Estimates, from a fitted model

Columns: ML-estimated bandgap [eV]; ML-estimated enthalpy of formation [eV/atom]; ML-estimated Debye temperature [K]; ML-estimated highest optical mode frequency [THz]
Cu2.05Mg0.98Sn0.99S0.01Se3.99 (No. 121) is 1.17, -0.62, 239, 9.04
Rb2LiCeCl6 is 3.83, -2.45, 200, 8.55
PdSb2S0.15Se3.85 is 0.85, -0.30, 160, 8.19
In0.2Al0.8As is 2.15, -0.53, 348, 11.2
HoFe0.9S0.1O3 is 2.15, -2.85, 467, 21.8
Ba4SSe1.2Te1.8 is 3.10, -2.20, 188, 5.48
PSeBr is 2.37, -0.28, 151, 13.3
Ba3S4AuBr is 2.14, -1.76, 186, 11.9
Na2Sr2S3 (No. 15) is 3.74, -1.89, 309, 7.94
SrIn2B2O7 is 4.22, -2.53, 412, 40.1
Sn0.03Pb0.97I2 is 2.43, -0.59, 101, 3.27
NaPrTiO4 is 3.89, -3.24, 476, 23.6
Tl3Sb6Te10I is 0.45, -0.21, 152, 4.65
Cu0.42Ba0.75Zn1.25Se3 is 1.52, -1.07, 218, 7.97
Rb2FeP4O12 is 3.38, -2.42, 376, 36.8
SiPdSe4 is 1.27, -0.41, 179, 13.4
Cs0.28Rb0.72SnI3 (No. 62) is 1.68, -0.99, 114, 3.90
Ca3Ga2Si4O14 is 6.49, -3.12, 672, 30.6
BaIn2GeS6 is 2.92, -1.08, 237, 12.4
InBiTeS2 is 0.92, -0.44, 181, 8.23
V3Y(BaO4)3 is 3.30, -3.10, 340, 27.5
SrNbPO2 is 1.11, -2.47, 387, 19.6
KSrTaSe4 is 2.19, -1.43, 153, 8.39
AsOF is 4.80, -1.73, 214, 23.9